Estimates for ideal, clean interfaces

hexagonal Pt2Si3(10-10)/WC-type ZrTe(10-10); surrogate r2SCAN+rVV10; work of separation: 0.8 J/m²
hexagonal YCu5(0001)/hexagonal Tc(0001); surrogate r2SCAN+rVV10; work of separation: 3.9 J/m²
hexagonal Be(0001)/hexagonal CdS(10-10); surrogate r2SCAN+rVV10 (remark: this method failed a lab check: work of separation); work of separation: 0.9 J/m²
hexagonal Cr2AlC(0001)/orthorhombic SrCaGe(100); surrogate r2SCAN+rVV10 (remark: this method failed a lab check: work of separation); work of separation: 1.3 J/m²
AgMg(110) deposited on scheelite-type BaWO4(001); surrogate r2SCAN+rVV10 (remark: this method failed a lab check: a work of adhesion's change between two substrates); work of separation: 0.7 J/m²
tetragonal Nb3B2(110)/orthorhombic Y4C5(010); surrogate r2SCAN+rVV10; work of separation: 4 J/m²
tetragonal Rb2HgO2(001)/cubic CuCl(110); surrogate r2SCAN+rVV10; work of separation: 0.2 J/m²
orthorhombic Ir2Si(001)/cubic SrF2(111); surrogate r2SCAN+rVV10 (remark: this method failed a lab check: work of separation); work of separation: 0.5 J/m²
NiAl(110) on TaN-ended Ta2N(11−21) (ε-Fe2N structure); surrogate r2SCAN+rVV10 (remark: this method has passed no lab check, and failed one on pairs that react); work of separation: 3.4 J/m²
P6/mmm SrAg5(0001) on Pbam Ca2SnO4(010); surrogate r2SCAN+rVV10 (remark: this method failed a lab check: work of separation); work of separation: 1.8 J/m²
β-Co(100)/rhombohedral CsICl2(11-20); surrogate r2SCAN+rVV10 (remark: this method failed a lab check: work of separation); work of separation: 1.8 J/m²
Fd-3m ZrMo2(110) on R-3c LaAlO3(11-20); surrogate r2SCAN+rVV10 (remark: this method failed a lab check: work of separation); work of separation: 2.4 J/m²
monoclinic Pd7Se2(001)/monoclinic HfSe3(10-1); surrogate r2SCAN+rVV10 (remark: this method failed a lab check: work of separation); work of separation: 1.1 J/m²
hexagonal TiB2(10-12)/cubic FeRh(100); surrogate r2SCAN+rVV10; work of separation: 5.8 J/m²
TiAl3-type NbGa3(001)/tetragonal Mo2N(001); surrogate r2SCAN+rVV10; work of separation: 3.2 J/m²
Pm-3m Ti3InN(111) on Fm-3m Al(111); surrogate r2SCAN+rVV10; work of separation: 2.9 J/m²
cubic ScAl3(110)/cubic ZrB12(110); surrogate r2SCAN+rVV10; work of separation: 3.7 J/m²
Pnma LaFeO3(110) on F-43m InSb(111)A; surrogate r2SCAN+rVV10; work of separation: 0.8 J/m²
tetragonal CuGaS2(110)/cubic SiC2N4(110); surrogate r2SCAN+rVV10; work of separation: 0.3 J/m²
full-Heusler Co2FeAl(111)/rhombohedral RbLuO2(0001); surrogate r2SCAN+rVV10 (remark: this method failed a lab check: work of separation); work of separation: 0.4 J/m²
Bi(0001) deposited on tugarinovite-type WO2(100); surrogate r2SCAN+rVV10 (remark: this method has passed no lab check, and failed one on pairs that react); work of separation: 0.7 J/m²
tetragonal CuInSe2(101)/wurtzite-derived Zn2PN3(100); surrogate r2SCAN+rVV10; work of separation: 0.7 J/m²
bct In(110)/tetragonal Sn(100); surrogate r2SCAN+rVV10; work of separation: 0.9 J/m²
cubic ScPd3(111)/trigonal ZrS2(0001); surrogate r2SCAN+rVV10 (remark: this method failed a lab check: work of separation); work of separation: 1.4 J/m²
Cd(0001) deposited on TiSi2(010) (C49 type); surrogate r2SCAN+rVV10 (remark: this method has passed no lab check, and failed one on pairs that react); work of separation: 1.5 J/m²
tetragonal Mo2N(001)/defect chalcopyrite ZnIn2Te4(100); surrogate r2SCAN+rVV10 (remark: this method failed a lab check: work of separation); work of separation: 1.7 J/m²
I4/m Ga2Te5(100) on Pmn21 Cu2HgSiSe4(010); surrogate r2SCAN+rVV10; work of separation: 0.3 J/m²
hexagonal MoP(0001)/cubic ZnTe(110); surrogate r2SCAN+rVV10 (remark: this method failed a lab check: work of separation); work of separation: 2.4 J/m²
tetragonal CdZnTe2(100) [zincblende (110)]/chalcopyrite AgGaTe2(103); surrogate r2SCAN+rVV10; work of separation: 0.3 J/m²
P-3m1 Sm2O2S(0001) on Fm-3m Rb2O(110); surrogate r2SCAN+rVV10; work of separation: 0.6 J/m²
Ta(110) deposited on TaN(001) (rock salt type); surrogate r2SCAN+rVV10 (remark: this method has passed no lab check, and failed one on pairs that react); work of separation: 3.5 J/m²
In(101) deposited on B-terminated CuAl2-type Ta2B(001); surrogate r2SCAN+rVV10 (remark: this method has passed no lab check, and failed one on pairs that react); work of separation: 2.1 J/m²